Neural-network predictions (not simulated directly)

ML-DFT-r2SCAN run on CdZnS2 (space group I-42d), at 300 K finished: Wigner coherence term as a percentage of total κ_L = 1.2
ML-DFT-r2SCAN run on CaHf3O4F6 (space group Fm-3m, No. 225), 300 K finished: Wigner coherence term as a percentage of total κ_L = 16.7
ML-DFT-r2SCAN run on Sr2H3F (space group P-3m1, No. 164), 300 K finished: Wigner coherence term as a percentage of total κ_L = 7.3
ML-r²SCAN+rVV10 run on Cs2AgNbS4 (space group Fddd, No. 70), 300 K finished: Wigner coherence term as a percentage of total κ_L = 23.5
ML-DFT-r2SCAN run on YIn3Te6 (space group F222, No. 22), 300 K finished: Wigner coherence term as a percentage of total κ_L = 15.1
ML-r²SCAN+U+rVV10 run on ZrI4 (space group P-1), at 300 K finished: Wigner coherence term as a percentage of total κ_L = 16.2
ML-r²SCAN+U run on Cu4ZrHfO8 (space group F-43m, No. 216), 300 K finished: Wigner coherence term as a percentage of total κ_L = 10.5
ML-r²SCAN+rVV10 run on CsRbCdTe2 (space group Ibam), at 300 K finished: Wigner coherence term as a percentage of total κ_L = 15.7
ML-r²SCAN+U run on Ca2Mo3O8 (space group P-1, No. 2), 300 K finished: Wigner coherence term as a percentage of total κ_L = 4.2
ML-DFT-r2SCAN run on CuSc5Se8 (space group F-43m, No. 216), 300 K finished: Wigner coherence term as a percentage of total κ_L = 6.3
ML-DFT-r2SCAN run on Pt2Ga2O7 (space group Fd-3m, No. 227), 300 K finished: Wigner coherence term as a percentage of total κ_L = 5.4
ML-r²SCAN+U run on Ni3MnSb2O9 (space group P-3m1, No. 164), 300 K finished: Wigner coherence term as a percentage of total κ_L = 4.1